# Machine-learning estimates for real and hypothetical materials

ML-r²SCAN+rVV10 run on amorphous As16Si12Te57S15 (remark: a learned potential made the glass) finished: ΔE_form = -0.04 eV per atom